Surrogate-model predictions

estimated HSE06 gives a complex of substitutional Fe on the Ga sublattice and a Si atom occupying a Ga site in β-Ga2O3 (remark: shallow levels aren't counted) a +1/0 ionization level above the VBM of 3.34 eV. ML-HSE06 gives C at an interstitial site in the first coordination shell of a single Sn atom replacing Al in wurtzite AlN (remark: shallow levels aren't counted) a location of ε(+2/+1) above the valence band edge of 1.66 eV. ML-predicted HSE06 predicts that a single Ga atom replacing Mo directly beside C on the S sublattice in bulk 2H-MoS2 (remark: shallow levels aren't counted) has a E(-1/-2) − E_VBM of 0.67 eV. estimated HSE06 gives the Ge_Si-Hf_i complex in hafnon, HfSiO4 (remark: shallow levels aren't counted) a thermodynamic 0/-2 level above the valence band of 6.33 eV. estimated HSE06 predicts that C in place of one N atom next to a Fe atom at an interstitial site in h-BN (remark: shallow levels aren't counted) has a 0/-1 level relative to the VBM of 5.01 eV. ML-estimated HSE06 gives a complex of a F_O substitution and a K_i interstitial in α-quartz SiO2 (remark: shallow levels aren't counted) a +2/0 charge-state transition energy above the VBM of 3.86 eV. ML-estimated HSE06 gives Ga on W's site next to interstitial F in bulk 2H-WSe2 (remark: shallow levels aren't counted) a position of the -1/-2 level above the VBM of 0.64 eV. surrogate HSE06 predicts that Bi on Si's site next to Sc on Si's site in 4H-SiC (remark: shallow levels aren't counted) has a 0/-2 charge-state transition energy above the VBM of 2.77 eV. surrogate HSE06 predicts that the Cu_Ga-Ga_i complex in wurtzite GaN (P63mc) (remark: shallow levels aren't counted) has a transition level above valence band (+2/+1) of 0.06 eV. estimated HSE06 predicts that Pd replacing a C atom next to interstitial Mn in cubic diamond (C) (remark: shallow levels aren't counted) has a thermodynamic 0/-1 level above the valence band of 3.98 eV. ML-HSE06 predicts that an extra Cl atom between lattice sites next to a single B atom replacing La in rhombohedral LaAlO3 (remark: shallow levels aren't counted) has a ε(+3/+2) referenced to the valence band edge of 0.39 eV. ML-HSE06 gives the W_Y-V_O complex in bixbyite Y2O3 (remark: shallow levels aren't counted) a transition level for +1/0 relative to the VBM of 4.36 eV. surrogate HSE06 predicts that C on Zn's site next to Se on S's site in zinc-blende ZnS (remark: shallow levels aren't counted) has a 0/-2 level, VBM-referenced of 2.84 eV. estimated HSE06 predicts that a Mn_Mg substitution next to a Ti_Mg substitution in MgO (Fm-3m) (remark: shallow levels aren't counted) has an energy of the +2/+1 transition above the valence band top of 3.06 eV. surrogate HSE06 predicts that one Mo atom in place of a host Hf atom in the first coordination shell of one Cu atom in an interstitial position in monoclinic HfO2 (P21/c) (remark: shallow levels aren't counted) has a position of the 0/-2 level above the VBM of 4.97 eV. estimated HSE06 gives one Cl atom in an interstitial position with substitutional Be on the Zr site as its nearest neighbour in monoclinic ZrO2 (remark: shallow levels aren't counted) a +2/+1 thermodynamic level (from VBM) of 0.49 eV. ML-predicted HSE06 gives a C_i interstitial beside a Ti_Ge substitution in quartz-type GeO2 (remark: shallow levels aren't counted) a ε(+2/+1) − E_V of 3.09 eV. ML-predicted HSE06 gives carbon at a silicon site paired with carbon on the silicon site in beta-Si3N4 (remark: shallow levels aren't counted) a E(-1/-2) − E_VBM of 3.8 eV. surrogate HSE06 gives the C_Al substitutional defect paired with an interstitial Na atom at nearest-neighbour distance in corundum (Al2O3) (remark: shallow levels aren't counted) a transition level above valence band (0/-2) of 5.58 eV. ML-HSE06 predicts that arsenic replacing an indium atom next to scandium on the indium site in zinc-blende InP (remark: shallow levels aren't counted) has a +1/0 charge-state transition energy above the VBM of 0.86 eV. ML-HSE06 gives the V_Zr-Li_i pair in HfZrO4 (Pc) (an ordered alloy) (remark: shallow levels aren't counted) a -1/-3 level, VBM-referenced of 1.7 eV. ML-estimated HSE06 gives interstitial C as a nearest neighbour of a single Si atom replacing In in bixbyite In2O3 (remark: shallow levels aren't counted) a transition level above valence band (+5/+3) of 1.17 eV. surrogate HSE06 gives Cu on Zr's site next to Mo on Si's site in zircon, ZrSiO4 (remark: shallow levels aren't counted) a ε(+2/+1) − E_V of 0.19 eV. ML-predicted HSE06 predicts that the Ta_Ce-Zr_Ce complex in fluorite CeO2 (remark: shallow levels aren't counted) has a (+2/+1) level measured from the valence band maximum of 0.66 eV.